Approximate values from a learned model for materials that may not exist:

Zn2CrTe4 (zinc chromium telluride) in P-3m1, trigonal; ML-r2SCAN+rVV10; modulus of rigidity: 11 GPa
Bi2BrO4Yb in P4/mmm, tetragonal; ML-DFT (r2SCAN); mh: 1.7 m_0
BaLaScO4 (barium lanthanum scandium oxide) in I4mm, tetragonal; ML-r2SCANh; static k value: 31
F5NaORb2V in I4mm, tetragonal; ML-r2SCAN+U; mh: 28 m_0